Surrogate-model predictions

{"compound": "SnO2", "space_group": "P42/mnm", "system": "N in interstitial configuration in charge state -3, rutile", "method": "ML-predicted r2SCAN", "migration energy [eV]": 1.48}
{"compound": "fluorite CaF2", "system": "Ta on interstitial sites carrying total charge +3", "method": "ML-estimated r2SCAN", "migration energy [eV]": 2.16}
{"compound": "TiO2", "space_group": "P42/mnm", "system": "Zn_Ti + V_Ti complex [-6], rutile", "method": "ML-predicted r2SCAN", "activation energy for migration [eV]": 1.58}
{"compound": "AlN", "space_group": "P63mc", "system": "vacancy-assisted P on N sites (with V_N) [-1], wurtzite", "method": "ML-estimated r2SCAN", "hopping barrier for long-range diffusion [eV]": 4.91}
{"compound": "CoSi2", "space_group": "Fm-3m", "system": "molybdenum migration by the vacancy mechanism, fluorite-type, on Si's site, paired with a vacancy of Si", "method": "ML-predicted r2SCAN", "migration barrier [eV]": 2.1}
{"compound": "HfO2", "system": "vacancy-mediated C_Hf (V_Hf partner) with charge -4, polar orthorhombic", "method": "ML-estimated r2SCAN", "migration barrier [eV]": 2.87}
{"compound": "GaAs", "space_group": "F-43m", "system": "migration of interstitial Cd, zinc-blende, charge +2", "method": "ML-HSE06", "activation energy for migration [eV]": 0.62}
{"compound": "WSe2", "space_group": "P63/mmc", "system": "Cr in interstitial configuration [+1], bulk 2H", "method": "surrogate r2SCAN", "rate-limiting migration barrier [eV]": 0.75}
{"compound": "zinc-blende ZnSe", "system": "substitutional Ta on the Zn sublattice diffusing with a Zn vacancy carrying total charge -2", "method": "ML-predicted r2SCAN", "kinetic barrier to long-range diffusion [eV]": 1.6}
{"compound": "TaC", "space_group": "Fm-3m", "system": "vacancy-mediated As_Ta (V_Ta partner), rock-salt", "method": "ML-estimated r2SCAN", "energy barrier for diffusion (excluding formation) [eV]": 4.37}
{"compound": "BeO", "space_group": "P63mc", "system": "lutetium migration by the vacancy mechanism, wurtzite, on Be's site, paired with a vacancy of Be, charge -1", "method": "ML-predicted r2SCAN", "hopping barrier for long-range diffusion [eV]": 2.49}
{"compound": "rhombohedral LiTaO3", "system": "Zr(i)^+2", "method": "estimated r2SCAN", "migration barrier [eV]": 2.27}
{"compound": "YOF", "space_group": "R-3m", "system": "Hf_int carrying total charge +2, rhombohedral", "method": "ML-predicted r2SCAN", "migration energy [eV]": 1.95}
{"compound": "InP", "system": "mobile interstitial Mo with charge +4, zinc-blende", "method": "estimated r2SCAN", "migration barrier [eV]": 1.95}
{"compound": "wurtzite ZnO", "system": "mobile interstitial Fe in the 0 charge state", "method": "estimated HSE06", "migration barrier [eV]": 0.7}
{"compound": "NiSi2", "space_group": "Fm-3m", "system": "Co_Si bound to a nearest-neighbour Si vacancy, fluorite-type", "method": "ML-estimated r2SCAN", "activation energy for migration [eV]": 1.91}